Predictions of a model fitted to DFT

[ML-r2SCAN+rVV10] germanium-antimony-selenium glass (13 at.% Ge, 32 at.% Sb and 55 at.% Se) (remark: a learned potential made the glass): formation energy E_f = -0.1 eV per atom
[ML-r2SCAN] rhombohedral Cs1 N5 Zr4 in #166, neutral cesium vacancy (V(Cs)), Cs-rich: defect formation enthalpy ΔH_f = 0.8 eV
[an ML model of a dielectric-dependent hybrid + SOC] LaInO3/Sr0.5Pb0.5Sn0.75Ge0.25O3 on Ba0.5Sr0.5HfO3(001) (remark: this method failed a lab check): conduction-band offset (Sr0.5Pb0.5Sn0.75Ge0.25O3 minus LaInO3) = -1.9 eV
[ML-HSE06 + SOC] Al0.9375Ga0.0625As0.625P0.375/Al0.25Ga0.75As0.375P0.625 on AlP0.75Sb0.25(001) (remark: this method failed a lab check): conduction-band offset (Al0.25Ga0.75As0.375P0.625 minus Al0.9375Ga0.0625As0.625P0.375) = 0.2 eV
[ML-r2SCAN] cubic Ru3 Sm2 Sn5(110) in #217: specific surface energy = 1.3 J/m^2
[ML-HSE06] Si31.7La4.3O52.5N11.5 glass (remark: a learned potential made the glass): estimated bandgap with tail states = 4.7 eV
[ML-HSE06] Si24.4Mg9.6Sc6O45N15 glass (remark: a learned potential made the glass): estimated bandgap with tail states = 4.4 eV
[ML-r2SCAN] Si29.9Sc2.7Y1.4O66 glass (remark: a learned potential made the glass): energy of formation = -3.0 eV per atom
[ML-r2SCAN] trigonal C3 In2 Nb2 Ti2 in #164: G = 92 GPa
[ML-r2SCAN] monoclinic C6H7Br2N(100) in #14: IP = 6.2 eV
[ML-r2SCAN+rVV10] Co (0001) in contact with GaN (11−20) (remark: this method failed a lab check): separation work = 2.2 J/m^2
[ML-r2SCAN] amorphous Mo64H36 at 1.706 g/cm³ (remark: a learned potential made the glass): low-frequency dielectric constant = 15
[ML-r2SCAN+rVV10] In30.8Ti7.7O61.5 glass (remark: a learned potential made the glass): formation energy E_f = -2.1 eV per atom
[an ML model of a dielectric-dependent hybrid + SOC] β-Al0.25In0.25Ga1.5O3/β-AlIn0.25Ga0.75O3 heterojunction, strained to β-Al0.25Ga1.75O3 (010) (remark: this method failed a lab check): conduction-band offset (β-AlIn0.25Ga0.75O3 minus β-Al0.25In0.25Ga1.5O3) = 0.6 eV
[ML-r2SCAN+U] monoclinic Co3 F16 Fe1 Sn4 in #14: enthalpy of formation = -2.4 eV per atom
[ML-HSE06 + SOC] AlP0.9375Sb0.0625/In0.125Al0.625Ga0.25P heterojunction, strained to GaAs (001) (remark: this method failed a lab check): valence-band offset (AlP0.9375Sb0.0625 minus In0.125Al0.625Ga0.25P) = 0.1 eV